crystal & method & remark & estimated bandgap energy with band tails included [eV] \\
\hline
amorphous Si$_{0.45}$Sr$_{0.3}$Y$_{0.25}$O$_x$N$_y$ (N/(N+O) = 0.27) & ML-r2SCAN & a learned potential made the glass & 3.2 \\